These calculated values have been blurred a little, so none is exact

Compound; Space group; Case; Functional; Pair binding energy for (Hᵢ-Hᵢ) (q = -2) formed from Hᵢ (q = -1) + Hᵢ (q = -1) (positive = bound) [eV]
monoclinic HfO2; P21/c; interstitial H next to interstitial H; approximate HSE06; 0.07